Machine-learning estimates for possibly hypothetical materials (not calculations).

[ML-r2SCAN] Rb2MoRuN4 [P1]: energy separation to the next valence band of the same spin = 0.106 eV